| Formula | Space group | Case | Theory | Result |
|---|---|---|---|---|
| trigonal W24Mo7Ba8 (0001) surface | P-3m1 | - | ML-RPBE | DFT-RPBE adsorption energy E_ads of C 3.68 eV |
| monoclinic V2Ti2S3O18 (001) surface | C2/m | - | an ML model of the study of adsorption in HSE06+D4 (starting from r2SCAN's structures) | energy change on chlorine adsorption using the HSE06 hybrid functional with Grimme's D4 dispersion 1.20 eV |
| Y2Pd3Au2 | C2/m | (22-1) surface | ML-RPBE | *OH adsorption energy ΔE from RPBE -1.10 eV |
| orthorhombic FeSm2PbS5 (100) surface | Fmm2 | - | ML-BEEF-vdW, on RPBE's structures | adsorption energy ΔE_H calculated with the BEEF-vdW functional 0.04 eV |
| La4Cu20Si3Rh | Pnma | (101) surface | ML-DFT (r2SCAN) | E_ads(H) from r2SCAN -0.68 eV |
| ScMn2Al4 | I4/mmm | (104) surface | ML-RPBE | *CO adsorption energy ΔE from RPBE -1.36 eV |
| Nb16VTe3S2 | Fddd | (001) surface | an ML model of the study of adsorption in HSE06+D4 (starting from r2SCAN's structures) | E_ads of CO (HSE06+D4) -2.46 eV |
| trigonal Ta4Te3Se6S8 (10-10) surface | P-3 | - | ML-BEEF-vdW, on RPBE's structures | adsorption energy ΔE_H calculated with the BEEF-vdW functional -0.03 eV |
| TiMo2B2 | P4/mbm | (211) surface | ML-RPBE | *CO adsorption energy ΔE from RPBE -1.90 eV |
| tetragonal Mg6CaSi2 (101) surface | P4/mmm | - | an ML model of the study of adsorption in HSE06 (starting from r2SCAN's structures) | H2O adsorption energy (HSE06) -0.71 eV |
| rhombohedral HgAg3Ni4 (0001) surface | R-3m | - | ML-DFT (r2SCAN) | energy of adsorption of CH3 (r²SCAN meta-GGA) 1.00 eV |
| monoclinic In2MnCu2S5 (310) surface | Cm | - | an ML model of the study of adsorption in HSE06+D4 (starting from r2SCAN's structures) | energy change on oxygen adsorption using the HSE06 hybrid functional with Grimme's D4 dispersion 1.89 eV |
| cubic NbPtSi (111) surface | F-43m | - | an ML model of the study of adsorption in HSE06+D4 (starting from r2SCAN's structures) | energy change on oxygen adsorption using the HSE06 hybrid functional with Grimme's D4 dispersion -1.45 eV |
| orthorhombic FeTi2Li3H8 (010) surface | Cmcm | - | an ML model of the study of adsorption in HSE06+D4 (starting from r2SCAN+rVV10's structures) | energy change on oxygen adsorption using the HSE06 hybrid functional with Grimme's D4 dispersion 0.19 eV |
| Th5Be6Al6Pd10Au4 | I4/mmm | (110) surface | an ML model of the study of adsorption in HSE06 (starting from r2SCAN's structures) | H2O adsorption energy (HSE06) -0.92 eV |
| LiPd2ScTe2 | P-4m2 | (110) surface | ML-RPBE | DFT-RPBE adsorption energy E_ads of H 0.26 eV |
| Ba7RhAu4 | Cm | (010) surface | ML-DFT (r2SCAN) | E_ads(F) from r2SCAN -2.98 eV |
| orthorhombic ZnPd5Si (101) surface | Pmm2 | - | an ML model of the study of adsorption in HSE06 (starting from r2SCAN's structures) | H2O adsorption energy (HSE06) -0.39 eV |
| orthorhombic SnNi2Gd (112) surface | Pmma | - | ML-DFT (r2SCAN) | energy of adsorption of CO (r²SCAN meta-GGA) -2.16 eV |
| La3Si2 | P-3m1 | (20-21) surface | ML-DFT (r2SCAN) | E_ads(O) from r2SCAN -3.30 eV |
| cubic TiLa3N4 (210) surface | Pm-3m | - | an ML model of the study of adsorption in HSE06 (starting from r2SCAN's structures) | CO adsorption energy (HSE06) -1.60 eV |
| tetragonal Be4SrCaN4 (001) surface | I4/mcm | - | ML-DFT (r2SCAN) | E_ads(H) from r2SCAN -0.15 eV |
| orthorhombic Pt2Ba3Sb4 (010) surface | Pmmm | - | an ML model of the study of adsorption in HSE06 (starting from r2SCAN+rVV10's structures) | CO adsorption energy (HSE06) -0.80 eV |
| rhombohedral Pd3Se8 (10-11) surface | R-3 | - | ML-RPBE | DFT-RPBE adsorption energy E_ads of S 0.59 eV |